hexagonal MnCaS2 [#194] | ML-r2SCAN+rVV10 | hole effective mass mp*: 1.4 m_e
Fe3Ga contact to AlN(0001) | ML-r2SCAN with HSE06 band edges (remark: this method failed a lab check) | n-type Schottky barrier: 2.5 eV
monoclinic La2(CN2)S2 [#12] | ML-r2SCAN meta-GGA (remark: without LO-TO splitting) | highest phonon wavenumber at q = 0 (without LO–TO splitting): 2033 cm⁻¹
silicon lanthanum aluminum oxynitride glass (Si0.87La0.09Al0.04O1.685N0.167) | ML-r2SCAN meta-GGA (remark: a learned potential made the glass) | predicted band gap Eg including band-tail states: 3.8 eV
cubic HfCoPt6 [#225] | ML-r2SCAN meta-GGA | electrical resistivity at 300 K: 17 μΩ·cm
Sr0.5Ca0.5Zr0.75Hf0.25O3/PbTiO3 on NdGaO3(001) | an ML model of a dielectric-dependent hybrid+SOC (remark: this method failed a lab check) | valence band discontinuity ΔEv (positive if higher in the first layer): -1.6 eV
AlCd on amorphous SiO2 | ML-r2SCAN meta-GGA (remark: a learned potential made the glass; this method failed a lab check) | effective work function: 3.9 eV
Se0.56Sb0.25S0.19 glass | ML-r2SCAN meta-GGA (remark: a learned potential made the glass) | static dielectric constant ε0: 18